Neither calculated nor measured, every value below is a machine-learned model's estimate of what the named method would find. Some random noise has been added.

If ML-DFT-r2SCAN is used for Ta(110) on rhombohedral trifluoride-type AlF3(10-10) with a sheet density of 1.2e15 B atoms per cm² where the two meet (remark: not checked against measurements), the resulting relaxed separation energy per unit area is 0.57 J m⁻².
The table lists the ML-DFT-HSE06 incremental interstitial binding energy for elemental silicon (Si) containing a single Ti interstitial attached to a vacant site bordered by four Mg in substitutional positions (remark: all defects neutral) as 2.1 eV.
With ML-DFT-HSE06, the binding energy for neutral defects (positive means attraction) for interstitial Mo next to interstitial S in BN (F-43m) is about 4.6 eV.
Next is a complex of one vacancy and one As on adjoining lattice sites in Si after capturing the Fe interstitial, where ML-DFT-HSE06 puts the trap binding energy (last interstitial only, all species neutral, positive if trapped) at 3.39 eV.
For reference, the ML-DFT-r2SCAN segregation energy (minimum dopant energy over interface sites minus its energy within the semiconductor) for an interstitial Al atom at the junction of Al0.6Hf0.4O1.7 and SiGe(001) (remark: an idealized interface; a learned potential made the glass) is about -3.6 eV.
The ML-DFT-HSE06 prediction for the complex binding energy (positive = bound) for neutral pair from neutral constituents of S_i-Hf_i in zinc-blende boron nitride is 4.77 eV.
We report the ML-DFT-HSE06 sequential binding energy (energy with which the preformed neutral cluster holds one further neutral interstitial) for one Mn atom in an interstitial position held at the vacancy-centred Te4V cluster in diamond cubic Si as 0.5 eV.
The ML-r2SCAN+rVV10 work of separation for RuAl(110) in contact with orthorhombic perovskite-type LaScO3(001) across an interface containing H at a coverage of 1/3 ML (remark: this method failed a lab check: a work of adhesion's change between two substrates) is about 1.41 J m⁻².
In ML-DFT-HSE06, the binding energy of the complex for neutral defects (> 0 is attractive) associated with a vacancy–yttrium defect pair ($\mathrm{V_{N}}$–$\mathrm{Y_{N}}$) in sinoite (Si$_{2}$N$_{2}$O) is about 1.98 eV.
The predicted E_bind (positive if bound) for neutral defects for the Va_O–Ru_Al complex in corundum (Al2O3), using ML-DFT-HSE06, is about 2.31 eV.
